an ML model of a learned potential predicts that a-As₁₈S₄₇Se₃₅ has a dens. of 3.18 g/cc. ML-r2SCAN, quasi-harmonic to first order gives Ge₂MnY [Cmcm] a r²SCAN orientation-averaged coefficient of linear thermal expansion at 300 K of 15.2 ×10⁻⁶ K⁻¹. ML-r2SCAN meta-GGA gives a-SiO₂/(Po,Rb)Ox/a-HfO₂ (Po:Rb = 75:25 in the interlayer) (remark: a learned potential made the glass; this method failed a lab check; the HfO2 is largely crystalline) a Vt shift of -1.218 V. ML-r2SCAN+rVV10 predicts that Nb(110)/TaC(001) (rock salt type) (remark: this method failed a lab check) has a work of separation (WoS) of 3.67 J/m^2. ML-r2SCAN meta-GGA predicts that a (010)-oriented rhodium metal surface [Amm2] has an E_vac − EF of 4.86 eV. ML-HSE06 hybrid DFT predicts that Rb2ZrCl8 [C2/m] has an ε_inf of 2.73. ML-r2SCAN meta-GGA gives a (100)-oriented Ag₃O₄Ta surface [C2/c] (from the bulk band edges) an IP of 5.31 eV. ML-r2SCAN meta-GGA gives amorphous As19Se81 (remark: a learned potential made the glass) a static dielectric constant ε0 of 9.5. ML-r2SCAN meta-GGA gives NpO₆Rb₅ [C2/m] (remark: without LO-TO splitting) a highest optical phonon frequency at Γ of 644 cm-1. ML-DD-RSH-CAM with spin-orbit coupling gives GaO₄ScSr [C2] a predicted energy gap of 6.94 eV. ML-r2SCAN+rVV10 predicts that a (001)-oriented AlCd₄P₃ surface [Pc] has a surface energy per unit area of 0.69 J/m^2. ML-HSE06 hybrid DFT predicts that rubidium scandium double tungstate [P3̄m1] has a predicted energy gap of 5.88 eV. ML-r2SCAN+rVV10 gives W(110)/ZnTiO₃(101̄4) (ilmenite type) (remark: this method failed a lab check) a work of separation (WoS) of 2.08 J/m^2. an ML model of a dielectric-dependent hybrid + SOC gives the junction between PbHfO₃ and NaₓAg₁₋ₓTaO₃ (x = 0.5), strained to LSAT (001) (remark: this method failed a lab check) a CBO (Na₀.₅Ag₀.₅TaO₃ relative to PbHfO₃) of 0.00 eV. ML-r2SCAN+rVV10 predicts that Ba₃S₂Se [Immm] (at 300 K) has a lattice contribution to thermal conductivity in the isotopically pure limit of 5.3 W m⁻¹ K⁻¹. ML-r2SCAN+rVV10 gives the Ni(111)/1L-GaSe junction an unrelaxed W_sep of 0.93 J/m^2. ML-r2SCAN+U gives a (102̄)-oriented GaO₃V surface [P2₁/m] (from the bulk band edges) an IP of 5.82 eV. ML-r2SCAN meta-GGA gives LaS₃Sb [P2/m] a bulk modulus B of 39.0 GPa. ML-r2SCAN meta-GGA predicts that FePd₃Rh₂Sc₁₅ [C2/m] has a predicted energy gap of 0.00 eV. ML-r2SCAN+rVV10 gives an isolated Mn solute atom in phosphorus [Cmce] a solution energy referenced to the solute's elemental chemical potential of 0.64 eV. ML-r2SCAN meta-GGA predicts that Co₂Si₃ [P4̄c2] has an intrinsic resistivity at 300 K of 30.1 micro-ohm cm. ML-r2SCAN+rVV10 gives an Imma Zn₂SnO₄(010) [spinel (110)]/Pm3̄m SrTiO₃(100) stack, fit 3 (remark: this method failed a lab check) a work of interfacial separation of 2.04 J/m^2. ML-r2SCAN meta-GGA predicts that Ga₅Ti₃ [Pmmm] has a modulus of rigidity of 77 GPa. ML-r2SCAN meta-GGA predicts that crystalline ZrTaN2 on amorphous ZrO2 (remark: a learned potential made the glass; this method failed a lab check) has an effective work function (EWF) of 4.09 eV. ML-r2SCAN meta-GGA predicts that amorphous Si60Y34Ti6 oxide (remark: a learned potential made the glass) has a per-atom formation energy of -3.23 eV per atom. ML-r2SCAN+U predicts that the interchange of one Ca atom and one V atom in CaO₁₀V₄ [P1̄] (charge: 0) has an energy cost of swapping two nearby atoms of 2.06 eV. ML-r2SCAN+rVV10 with HSE06 band edges predicts that Au(111)/Ta₃N₅(110) (pseudobrookite type) has an n-type Schottky barrier height of 0.63 eV. ML-HSE06 + SOC gives Al0.875Ga0.125N/Mg0.25Cd0.25Zn0.5O on GaN(0001) (remark: this method failed a lab check) a CBO (Mg₀.₂₅Cd₀.₂₅Zn₀.₅O relative to Al₀.₈₇₅Ga₀.₁₂₅N) of -1.58 eV. ML-HSE06 + SOC gives the junction between CdS₁₋ₓSeₓ (x = 0.0625) and In₀.₆₂₅Al₀.₂₅Ga₀.₁₂₅As, strained to InP (001) (remark: this method failed a lab check) a VBO (CdS₀.₉₃₇₅Se₀.₀₆₂₅ relative to In₀.₆₂₅Al₀.₂₅Ga₀.₁₂₅As) of -1.22 eV. ML-r2SCAN meta-GGA predicts that CsNi₃O₆ [C2/m] has a modulus of rigidity of 32.9 GPa. ML-r2SCAN meta-GGA gives a (100)-oriented Ga₂GeNi₃ surface [P2₁2₁2₁] a surface energy per unit area of 1.38 J/m^2. ML-HSE06 hybrid DFT gives HfRaSe₃ [Pnma] a predicted energy gap of 1.17 eV.